According to ML-r²SCAN, thiospinel nickel cobalt sulphide has an unscreened plasma frequency of 2.49 eV. According to ML-r²SCAN+rVV10, CuZn(110) on Li2CO3(001) (zabuyelite structure) (remark: this method failed a lab check) has a work of separation of 0.34 J m-2. According to ML-r²SCAN+rVV10, a stack of two PbS monolayers (remark: this method failed a lab check) has a work of separation of 0.388 J m-2. According to ML-r²SCAN+rVV10, a-Si0.68Zn0.26B0.06O1.71 (remark: a learned potential made the glass) has a ΔE_f of -2.65 eV per atom. According to ML-r²SCAN+rVV10, Sn and O on each other's sites in SnO2 (P42/nmc) (charge: 0) has a formation energy of a close antisite pair of 10.74 eV. According to ML-r²SCAN+rVV10 with HSE06 band edges, WSi2 (001) on a LaOBr (001) substrate, lattice match 2 (remark: this method failed a lab check) has an electron injection barrier of 1.72 eV. According to ML-r²SCAN, the (010) surface of BeNb2S4 (Pnnm, orthorhombic) has a surface energy γ of 0.76 J m-2. According to ML-r²SCAN, CaTaSbO6 (R3, rhombohedral) has a formation energy of -2.62 eV per atom. According to ML-r²SCAN+rVV10 with HSE06 band edges, MgAl2Se4 (0001) deposited on NaF (100) has a VBM of MgAl2Se4 relative to NaF of 3.25 eV. According to ML-r²SCANh, BaTa2O8·H2O (P-1) has an ε_s of 13.5. According to an ML model of a dielectric-dependent hybrid + SOC, the CaSnO3/K0.5Ag0.5Ta0.75Sb0.25O3 interface on a (001) K0.5Ag0.5TaO3 substrate (remark: this method failed a lab check) has a VBM of CaSnO3 relative to K0.5Ag0.5Ta0.75Sb0.25O3 of -0.69 eV. According to ML-r²SCAN+rVV10, Mn5Sn10P12Se8 (R-3m, rhombohedral) has an average linear thermal expansivity at T = 300 K of 12.4 ppm/K. At the ML-r²SCAN+rVV10 level, In2NiCNF9 (Pmn21, orthorhombic) shows a formation energy of -2.17 eV per atom. According to ML-r²SCAN, the (210) surface of AcCoSi (P213, cubic) has a hydrogen adsorption energy calculated with the r²SCAN functional of -0.87 eV. At the ML-r²SCAN+rVV10 level, R-3m NaLuS2(10-11) on P42/mnm ZnF2(101) (remark: this method failed a lab check) shows a work of separation of 0.95 J m-2. At the ML-r²SCAN+rVV10 level, Bi(0001) on MgGa2O4(001) (spinel structure) (remark: this method failed a lab check) shows a work of separation of 0.37 J m-2.